# ML estimates for possibly hypothetical materials (not calculations)

When melt-quenched amorphous Al0.57B0.31Si0.06Mg0.06O1.27N0.16 is calculated with ML-r2SCAN with HSE06's shift (remark: a learned potential made the glass; this method failed a lab check), the predicted E_Tauc is 5.80 eV.